Rough figures, taken from calculations and perturbed at random

Calculations on a single Sb atom replacing Si with the O interstitial as its nearest neighbour in zinc-blende SiGe (an ordered alloy) with approximate HSE06 yield a distance of the +1/-1 level below the conduction band of 0.41 eV. With approximate HSE06, we obtain for Si on Al's site next to Zr on Al's site in wurtzite AlN a +2/+1 level below the conduction band minimum of 1.79 eV. Calculations on N occupying one O site directly beside Si occupying one La site in hexagonal La2O3 with approximate HSE06 yield a E_C − ε(0/-2) of 0.79 eV. With approximate HSE06, we obtain for the H interstitial next to a vacant O site in cubic Y2O3 (Ia-3) (remark: the atom fills the vacancy) a transition level below conduction band (+3/+1) of 3.76 eV.